Provenance: each value below was estimated by a machine-learned model emulating the named method, and none was calculated or measured. Some random noise has been added.

For the binding energy of the added interstitial for the complex formed when an interstitial gold atom joins a vacancy with four P on neighbouring lattice sites in α-Ge (remark: all defects neutral), the ML-estimated hybrid DFT (HSE06) value is about 3.90 eV.
For reference, the ML-estimated hybrid DFT (HSE06) association energy for neutral defects (energy cost of separating the pair) for Cr_i-Zr_i in GaInO4Zn (P2/m, ordered alloy structure) is about -0.2 eV.
Property: best-site segregation energy (interface minus semiconductor interior); system: nickel at an interstitial site at the interface between RhSi and Si(110) (remark: an idealized interface); ML-estimated DFT (r2SCAN) value: -1.0 eV.
Within the ML-estimated r2SCAN+rVV10 approximation, the interfacial work of separation for Au(111) in contact with B-terminated aluminium diboride-structured TiB2(0001) across an interface containing 1.8 carbon atoms per square nanometre (remark: this method has passed no lab check, and failed one on pairs that react) takes the value 2.86 J/m2.
Modelling a substitutional Co impurity adjacent to an interstitial Sc atom (Co_{Si}–Scᵢ) in diamond cubic elemental silicon with ML-estimated hybrid DFT (HSE06), one finds that the association energy (neutral defects, > 0 is attractive) is 1.54 eV.
Within the ML-estimated hybrid DFT (HSE06) approximation, the E$_{bind}$ (isolated defects minus complex) for neutral defects for the complex formed by substitutional cadmium and an interstitial nitrogen atom in α-Ge takes the value 1.25 eV.
ML-estimated r2SCAN+rVV10 relaxed separation work (lower of the values for leaving the impurity on the film or on the substrate) for the Be(0001)/B-terminated aluminium diboride-structured NbB2(0001) interface with 10.3 atoms/nm² of nitrogen (remark: this method has passed no lab check, and failed one on pairs that react): about 0.5 J/m2.
Question: For P on O's site next to Sn on La's site in rhombohedral LaAlO3 (R-3c), what is the E_bind (neutral pair from neutral constituents, positive = bound) in ML-estimated hybrid DFT (HSE06)? Answer: 4.5 eV.
With ML-estimated hybrid DFT (HSE06), the complex binding energy for neutral pair from neutral constituents (energy cost of separating the pair) for a substitutional gold impurity at the gallium site adjacent to a substitutional silicon impurity at the oxygen site in beta-gallium oxide is 3.26 eV.
If you need the work of separation (relaxed, with the impurity staying on whichever surface gives the lower energy) for an overlayer of CoAl(110) on Mo-terminated A15-structured Mo3Si(001) with hydrogen at an areal density of 4.2 nm^-2 at the buried interface (remark: this method has passed no lab check, and failed one on pairs that react), ML-estimated r2SCAN+rVV10 gives 2.9 J/m2.
ML-estimated hybrid DFT (HSE06) | the complex formed by interstitial O and substitutional Ta on the Si site in zinc-blende SiGe (F-43m, cubic, chemically ordered alloy) | binding energy of the complex for neutral pair from neutral constituents (> 0 is attractive) | 2.0 eV
For a complex of an interstitial Nb atom and an interstitial Mo atom (Nb_i–Mo_i) in tungstenite (tungsten disulfide) (P63/mmc), the ML-estimated hybrid DFT (HSE06) binding energy Eb (neutral pair from neutral constituents, energy released on pairing) is about 1.38 eV.
